* SrIr (Cmme): ML-r²SCAN resistivity ρ at 300 K 19.2 uOhm cm